Crystal	Method	Remark	Unrelaxed work of separation [J/m²]
a-Al2O3 with a crystalline Ir3NbN4 overlayer, interfacial oxygen 7 nm⁻²	ML-DFT (r2SCAN)	a learned potential made the glass	2.8
crystalline Mo3TaC4 on amorphous Al2O3 with 4.5 O/nm² between them	ML-DFT (r2SCAN)	a learned potential made the glass	2.2
a-SiO2 with a BaBe overlayer	ML-DFT (r2SCAN)	a learned potential made the glass	2.7
Ta3Ag on amorphous HfO2 with 4.5 O/nm² between them	ML-DFT (r2SCAN)	a learned potential made the glass	3.0